These calculated values have been blurred a little, so none is exact

Q: What does approximate HSE give for a vacancy of O next to interstitial H in wurtzite BeO [P63mc]?
A: The binding energy (positive if they attract) (v_O(-2) + H_i(-1) → v_O–H_i(-3)) is 0.69 eV.

Q: What does approximate HSE give for a Mo-for-W substitution neighboring an O-for-Se substitution (Mo_W–O_Se) in 2H-WSe2?
A: The binding energy (positive if they attract) (Fermi level at the valence band's top) is -0.19 eV.

Q: What does approximate HSE give for a Sn-for-Ge substitution neighboring a vacant Ge site (Sn_Ge–Va_Ge) in zinc blende Si0.5Ge0.5 (an ordered alloy) (remark: Sn_Ge–v_Ge(-1) can rearrange into a lower defect; Sn_Ge(0) can rearrange into a lower defect; v_Ge(-1) can rearrange into a lower defect)?
A: The binding energy (positive if they attract) (Fermi level at mid-gap) is 0.37 eV.

Q: What does approximate HSE give for a N-for-O substitution neighboring a Cu interstitial defect (N_O–Cu_i) in m-HfO2 (remark: the host may rearrange around N_O–Cu_i(-2))?
A: The binding energy (positive if they attract) (N_O(-1) + Cu_i(-1) → N_O–Cu_i(-2)) is 0.38 eV.

Q: What does approximate HSE give for a Ge-for-Zr substitution neighboring a F interstitial defect (Ge_Zr–F_i) in monoclinic ZrO2 [P2_1/c] (remark: Ge_Zr–F_i can rearrange into a lower defect; the host may rearrange around F_i(0); F_i can rearrange into a lower defect)?
A: The binding energy (positive if they attract) (Ge_Zr(0) + F_i(0) → Ge_Zr–F_i(0)) is 0.66 eV.

Q: What does approximate HSE give for a Mn-for-Ga substitution neighboring a Be interstitial defect (Mn_Ga–Be_i) in wurtzite GaN [P6_3mc]?
A: The binding energy (positive if they attract) (Fermi level at mid-gap) is 1.54 eV.

Q: What does approximate HSE give for a F-for-O substitution neighboring a Hf-for-Al substitution (F_O–Hf_Al) in alpha-Al2O3 (remark: some electrons of F_O–Hf_Al(-4) may be the host's own; some electrons of Hf_Al(-2) may be the host's own)?
A: The binding energy (positive if they attract) (Fermi level at the conduction band's bottom) is 2.86 eV.

Q: What does approximate HSE give for F on O's site next to Ta on Sn's site in rutile SnO2 [P42/mnm]?
A: The binding energy (positive if they attract) (Fermi level at the conduction band's bottom) is -0.54 eV.